Learned estimates of DFT results for possibly hypothetical materials (not calculations):

SrCa(PO4)F in Cc was studied in ML-r2SCAN, where its estimated band gap equals 6.28 eV.